Estimates from a network trained on simulations (not calculations)

non-crystalline Sn-Hf-O (cation ratio Sn:Hf = 61:39) by ML-r²SCAN+rVV10 (remark: a learned potential made the glass) → elastic modulus 135 GPa
a-W-Pt-Co (26 at.% Pt and 23 at.% Co, balance W) by ML-r²SCAN (remark: a learned potential made the glass; the modulus is about 15% above a fully relaxed glass's) → elastic modulus 184 GPa
a-Co₈SiP by ML-r²SCAN (remark: a learned potential made the glass; the modulus is about 15% above a fully relaxed glass's) → elastic modulus 166 GPa
non-crystalline SiC₁.₃₈₁ (mass density 2.180 g cm⁻³) by ML-r²SCAN+rVV10 (remark: a learned potential made the glass) → elastic modulus 171 GPa
amorphous Al51Si49 oxynitride with 64% N by ML-r²SCAN+rVV10 (remark: a learned potential made the glass) → elastic modulus 204 GPa
amorphous Te86Si14 oxide by ML-r²SCAN+rVV10 (remark: a learned potential made the glass) → elastic modulus 47.2 GPa
non-crystalline P-Zn-Ta (31 at.% Zn and 8 at.% Ta, balance P) by ML-r²SCAN (remark: a learned potential made the glass; the modulus is about 15% above a fully relaxed glass's) → elastic modulus 76 GPa
a-Fe-B-Ta (21 at.% B and 15 at.% Ta, balance Fe) by ML-r²SCAN (remark: a learned potential made the glass; the modulus is about 15% above a fully relaxed glass's) → elastic modulus 180 GPa
non-crystalline germanium silicon magnesium oxide (Si/(Ge+Si+Mg) = 0.18, Mg/(Ge+Si+Mg) = 0.09) by ML-r²SCAN+rVV10 (remark: a learned potential made the glass) → elastic modulus 52.8 GPa
amorphous Ag12O80Te8 by ML-r²SCAN+rVV10 (remark: a learned potential made the glass) → elastic modulus 40.5 GPa
non-crystalline Si-Zr (29 at.% Zr, balance Si) by ML-r²SCAN (remark: a learned potential made the glass; the modulus is about 15% above a fully relaxed glass's) → elastic modulus 124 GPa
non-crystalline lanthanum tellurium silicon oxide (Te/(La+Te+Si) = 0.24, Si/(La+Te+Si) = 0.11) by ML-r²SCAN+rVV10 (remark: a learned potential made the glass) → elastic modulus 64 GPa